ML-r2SCANh gives orthorhombic GeC in Pbca (remark: without LO-TO splitting) a highest zone-center phonon of 932 cm-1.
ML-r2SCAN predicts that orthorhombic CaGe2O5 (remark: without LO-TO splitting) has a highest zone-center phonon of 827 cm-1.
ML-r2SCAN predicts that MgNiGe2O6 in C2/c (remark: without LO-TO splitting) has a highest zone-center phonon of 844 cm-1.
ML-r2SCAN gives monoclinic K3Mg2H9IrRu in C2 (remark: without LO-TO splitting) a highest zone-center phonon of 2083 cm-1.
ML-r2SCAN+rVV10 gives BaCaCdP2 in Cmc21 (remark: without LO-TO splitting) a highest zone-center phonon of 290 cm-1.
ML-r2SCAN gives orthorhombic BOF in Pca21 (remark: without LO-TO splitting) a highest zone-center phonon of 1349 cm-1.
ML-r2SCAN predicts that KAsF6 in R-3 (remark: without LO-TO splitting) has a highest zone-center phonon of 683 cm-1.
ML-r2SCAN predicts that monoclinic K6Mg(SO4)4 in P21/c (remark: without LO-TO splitting) has a highest zone-center phonon of 1221 cm-1.
ML-HSE06 gives monoclinic HgGe3O7 in Cc (remark: without LO-TO splitting) a highest zone-center phonon of 904 cm-1.
ML-r2SCAN predicts that monoclinic Mg4Se3S3O16 in C2/c (remark: without LO-TO splitting) has a highest zone-center phonon of 1192 cm-1.
ML-r2SCAN+rVV10 predicts that FeBa3Te4 in I-42m (remark: without LO-TO splitting) has a highest zone-center phonon of 166 cm-1.
ML-HSE06 predicts that cubic CaAuTiTaO6 in F-43m (remark: without LO-TO splitting) has a highest zone-center phonon of 888 cm-1.
ML-r2SCANh gives Zn2YNbO6 in P21/c (remark: without LO-TO splitting) a highest zone-center phonon of 792 cm-1.
ML-r2SCAN predicts that monoclinic AgAuSeS3 in P21/m (remark: without LO-TO splitting) has a highest zone-center phonon of 383 cm-1.
ML-r2SCAN gives monoclinic Cd2Co3SO4 in Cm (remark: without LO-TO splitting) a highest zone-center phonon of 590 cm-1.
ML-r2SCAN predicts that cubic LaZn4Sb12 in Im-3 (remark: without LO-TO splitting) has a highest zone-center phonon of 186 cm-1.
ML-r2SCAN gives Na2InBiSe4 in R-3m (remark: without LO-TO splitting) a highest zone-center phonon of 203 cm-1.
ML-r2SCAN+U predicts that triclinic PtCoAs4O12 in P1 (remark: without LO-TO splitting) has a highest zone-center phonon of 925 cm-1.
ML-r2SCAN+U gives monoclinic MnGaF5 in C2/c (remark: without LO-TO splitting) a highest zone-center phonon of 620 cm-1.
ML-r2SCAN gives cubic KLiAlAgF6 in F-43m (remark: without LO-TO splitting) a highest zone-center phonon of 619 cm-1.
ML-r2SCAN gives orthorhombic Al11Pt2Rh2 in C2221 (remark: without LO-TO splitting) a highest zone-center phonon of 421 cm-1.
ML-HSE06 gives VNiGa in F-43m (remark: without LO-TO splitting) a highest zone-center phonon of 279 cm-1.
ML-r2SCAN+rVV10 predicts that Cs4Y4Zn3CdSe12 in R3m (remark: without LO-TO splitting) has a highest zone-center phonon of 246 cm-1.
ML-r2SCAN+rVV10 predicts that InPd6Se2S3 in P-3m1 (remark: without LO-TO splitting) has a highest zone-center phonon of 343 cm-1.
ML-r2SCAN predicts that orthorhombic Cs2AgNbS4 in Fddd (remark: without LO-TO splitting) has a highest zone-center phonon of 435 cm-1.
ML-r2SCAN gives monoclinic CuRuMoO6 in C2/c (remark: without LO-TO splitting) a highest zone-center phonon of 746 cm-1.
ML-r2SCAN+rVV10 gives monoclinic CaTe2F10 in C2/c (remark: without LO-TO splitting) a highest zone-center phonon of 627 cm-1.
ML-HSE06 gives cubic Li3AgTa2As2O12 in Pn-3 (remark: without LO-TO splitting) a highest zone-center phonon of 890 cm-1.
ML-r2SCAN gives cubic La4C3 in I-43d (remark: without LO-TO splitting) a highest zone-center phonon of 436 cm-1.
ML-r2SCAN+rVV10 predicts that triclinic BiAlCl6 in P-1 (remark: without LO-TO splitting) has a highest zone-center phonon of 495 cm-1.
ML-HSE06 gives trigonal Ba2PbWO6 in P-3m1 (remark: without LO-TO splitting) a highest zone-center phonon of 838 cm-1.
ML-r2SCAN gives SrCaPdO3 in Imm2 (remark: without LO-TO splitting) a highest zone-center phonon of 601 cm-1.